Machine-learning estimates, not calculations

- Fe3O4(100) with an Ac(100) overlayer: ML-predicted r2SCAN+rVV10 work of separation 2.33 J/m²